Machine-learning estimates for materials that may not exist (not simulated directly):

RuPbSeOF4 (P-1), fluorine self-interstitial by ML-DFT-HSE06 (remark: further charges may be stable) -> (0/−) acceptor level below the conduction band 1.25 eV
NdSeS (Pnma), selenium-site vacancy by ML-DD-RSH-CAM (remark: further charges may be stable; 4f levels left out) -> (0/−) acceptor level below the conduction band 0.18 eV
Al4C2TeS (I-4), substitutional magnesium on the aluminum site by ML-DFT-HSE06 (remark: further charges may be stable) -> (0/−) acceptor level below the conduction band 1.16 eV
BaSe3 (barium triselenide) (P-421m), substitutional antimony on the selenium site by ML-r2SCAN+rVV10 with HSE06 band edges (remark: further charges may be stable) -> (0/−) acceptor level below the conduction band 0.96 eV
ZnGa2SnN4 (I-42m), nitrogen-site vacancy by ML-r2SCAN with HSE06 band edges (remark: further charges may be stable) -> (0/−) acceptor level below the conduction band 0.01 eV
BaNi3O4 (Cm), substitutional nitrogen on the oxygen site by ML-r2SCAN with HSE06 band edges (remark: further charges may be stable) -> (0/−) acceptor level below the conduction band 1.38 eV
Cd2Be2TeSe3 (C2), cadmium-site vacancy by ML-DFT-HSE06 (remark: further charges may be stable) -> (0/−) acceptor level below the conduction band 1.96 eV
ZnGeP2 (zinc germanium diphosphide) (I-42d), phosphorus self-interstitial by ML-r2SCAN with HSE06 band edges (remark: further charges may be stable) -> (0/−) acceptor level below the conduction band 0.71 eV
WMoSe4 (P-6m2), tungsten-site vacancy by ML-r2SCAN+rVV10 with HSE06 band edges (remark: further charges may be stable) -> (0/−) acceptor level below the conduction band 0.85 eV
Ba3ZnNb2O9 (barium zinc niobium oxide) (P-3m1), hydrogen interstitial by ML-DFT-HSE06 (remark: further charges may be stable) -> (0/−) acceptor level below the conduction band 0.25 eV
Al2O3 (aluminum(III) oxide) (R-3c), substitutional calcium on the aluminum site by ML-DFT-HSE06 (remark: further charges may be stable) -> (0/−) acceptor level below the conduction band 6.78 eV
ZnCd2Re3I6O9F3 (Pmn21), substitutional nickel on the oxygen site by ML-r2SCAN with HSE06 band edges (remark: further charges may be stable) -> (0/−) acceptor level below the conduction band 0.85 eV